Task: estimate the ML-HSE06 + spin-orbit coupling result for the junction between Si0.78125Sn0.21875 and Ge, pseudomorphic on Si0.75Ge0.25(001) (remark: this method failed a lab check).
Answer: VBO (Si0.78125Sn0.21875 relative to Ge) -0.40 eV

Q: What does ML-HSE06 give for Y3Mo2WN9 in P-1?
A: The electronic dielectric constant is 6.79.

Q: What does ML-r2SCAN give for (Bi,In)Ox-inserted amorphous SiO2/HfO2 (inserted cations: 75% Bi, 25% In) (remark: a learned potential made the glass; this method failed a lab check; the HfO2 is largely crystalline)?
A: The Vth change is -0.586 V.

Q: What does ML-GW (G₀W₀@r²SCAN) give for P6VO8 in #139?
A: The estimated band gap is 3.00 eV.

Task: estimate the ML-r2SCAN result for Nb2HfCN2 in Amm2.
Answer: shear modulus 198 GPa

Q: What does ML-r2SCAN give for Y19Ag9As10Se62 glass (at.%) (remark: a learned potential made the glass)?
A: The zero-frequency dielectric constant is 18.5.

Q: What does ML-r2SCAN give for La6Au5Ge in Immm?
A: The plasma frequency is 3.31 eV.

Task: estimate the ML-r2SCAN result for amorphous La54Si46 oxide (remark: a learned potential made the glass).
Answer: formation energy E_f -3.40 eV per atom